Neither calculated nor measured, every value below is a machine-learned model's estimate of what the named method would find. Some random noise has been added.

The value we adopt for the ML-predicted HSE06 binding energy of the first-neighbour pair formed by the vanadium adatom and an added Li atom on top of the layer in single-layer MoSe$_{2}$ (remark: all defects neutral) is 1.1 eV.
Note that the ML-predicted HSE06 binding energy (positive if bound) for neutral pair from neutral constituents for the $\mathrm{F_{i}}$-$\mathrm{Na_{Mg}}$ associate in rocksalt magnesia is 0.54 eV.
Next is a tungsten–molybdenum defect pair (W_Sr–Mo_i) in tetragonal TiSrO3, where ML-predicted HSE06 puts the association energy (isolated defects minus complex) for neutral defects at 5.0 eV.
The ML-predicted HSE06 E_bind for neutral pair from neutral constituents (isolated defects minus complex) for an arsenic–nickel defect pair (As_O–Ni_i) in hafnium orthosilicate (I41/amd) is about 5.1 eV.
With exchange and correlation described by ML-predicted HSE06, the binding energy (positive if they attract) (between neutral defects) for a complex of an oxygen monovacancy and hafnium in an interstitial position in sinoite (Si2N2O) is about 2.7 eV.
The ML-predicted HSE06 value of the pairing energy (neutral pair from neutral constituents, positive = bound) for the nitrogen-nickel pair (N<sub>i</sub>–Ni<sub>i</sub>) in GaSb is 1.82 eV.
For the complex binding energy for neutral pair from neutral constituents (> 0 is attractive) of a defect pair of Fe on the W site and the Na interstitial in 2H-tungsten(IV) selenide, ML-predicted HSE06 yields 1.3 eV.
With exchange and correlation described by ML-predicted HSE06, the complex binding energy (isolated defects minus complex) for neutral defects for Nᵢ-Cd_Sn in rutile SnO₂ is 2.7 eV.
